Neural-network predictions for real and hypothetical materials (not calculations).

With ML-r2SCAN+rVV10, we obtain for Ta2BaSe6 [P-31m, #162] a mh (∥ ab) of 0.67 m_0. With ML-r2SCAN+U, we obtain for NdAs3V4O12 [R-3, #148] a mh (∥ ab) of 17.1 m_0.